Properties predicted by machine learning for known or invented materials (not calculations)

Calculations on Au₄Al (P2₁3) with ML-r²SCAN yield a heat of formation of -0.21 eV/atom.
With ML-r²SCAN, we obtain for Y₈Ni₂Sn₅Ge₆Ir₂ (P1) a heat of formation of -0.81 eV/atom.